Estimates, from a fitted model

Each compound, then its ML-estimated shear modulus [gigapascals]
Sn4Pd3 (C2/m) = 36.3
Ta4AlC2.9N0.1 (P63/mmc) = 139
Ti3Al1.1C1.62Si0.18 = 118
HgP2 = 30.4
YFe0.92Ru0.08PO = 64
LiNi0.27Sn1.73O4 = 65
Be8Mn4Y = 102
Y3Al1.078C0.022N1.8 = 75
ZnLiF3 = 38.7
CMgMo = 77
CoY2Ge8 (P4/mmm) = 49.9
In11Sb3As2P6 = 28.7
CdLiCl3 = 11.5
Ta0.96Nb0.04VAs2O8 = 37.5
ErNbO4 = 67
V0.05Ta1.95C0.985 = 140
CrCo2 = 119
Ba0.42Si10Ni4Bi2 = 55
Eu2Si5Pd3 = 56
InGe0.06Sb0.94 = 21.2
NiF = 39.8
KCl0.02Br0.98 (Fm-3m) = 7.7
PrK3Sb2 = 11.9
CoBF5 = 18.5
Si2P2S = 31.6
ZnLaBi = 34.7
Sn17Pr2 = 19.7
Cr2Dy2O7 = 86
Fe2.925Ca0.081Mg0.069Al1.9Te0.6Si2.4O12 = 80
B18Eu2W3 = 171
EuO2 = 60
Ba0.92Ni4Sb3.1Sn8.9 = 40.5